Crystal; Symmetry; Method; Remark; Result
Tl2Mg2Te3; R3m; ML-r2SCAN+rVV10; -; formation energy per atom -0.70 eV atom⁻¹
BaSi6 on InGaAs2(001); -; ML-r²SCAN; -; interface energy E_int -0.72 J/m^2
R-3c Al2O3(11-23) grown on P-43m Cu3VSe4(110); -; ML-r2SCAN+rVV10 with HSE06 band edges; -; E_v(film) - E_v(substrate) -2.59 eV
monoclinic boron oxide; C2; ML-r²SCAN; -; ε_∞ 2.48
B-terminated aluminium diboride-type TiB2(0001)/Al3Sc(111) interface; -; ML-r2SCAN+rVV10; this method failed a lab check; reversible work per unit area to separate the interface into two free surfaces 3.87 J/m^2
hexagonal Na3YSi2O7; P63; ML-r²SCAN; -; bulk modulus B 77 GPa
tetragonal AgIn5Se4S4; P-42m; ML-r2SCAN+rVV10; -; G-modulus 14.6 GPa
orthorhombic Sr4Si3SbRhO12; Cmmm; ML-r²SCAN; without LO-TO splitting; highest Γ-point phonon frequency 1021 1/cm
R-3c GaF3(0001) covered by P-6m2 NbN(10-11), fit 2; -; ML-r2SCAN+rVV10 with HSE06 band edges; this method failed a lab check; φ_Bn 0.93 eV
CoSi2(111)/ML PtTe2 junction; -; ML-r2SCAN+rVV10 with HSE06 band edges; this method failed a lab check; φ_Bn 0.87 eV
Y(0001)/ML Bi2Te3 junction; -; ML-r2SCAN+rVV10 with HSE06 band edges; this method failed a lab check; φ_Bn -0.68 eV
2L-CdNiTe4; -; ML-r2SCAN+rVV10; this method failed a lab check; energy per unit area required to separate the layers 0.489 J/m^2
trigonal TaCo2Re4RuO10; P-3; ML-HSE; -; estimated electronic band gap 1.01 eV
As41Ge17Ti42 glass; -; ML-r2SCAN with HSE06's shift; "a learned potential made the glass; this method failed a lab check"; estimated Tauc band gap 2.21 eV
orthorhombic Fe2Pd7; Cmmm; ML-r²SCAN; -; formation energy per atom -0.13 eV atom⁻¹
amorphous Hf65Si35 oxynitride with 47% N; -; ML-r2SCAN with HSE06's shift; "a learned potential made the glass; this method failed a lab check"; estimated Tauc band gap 3.70 eV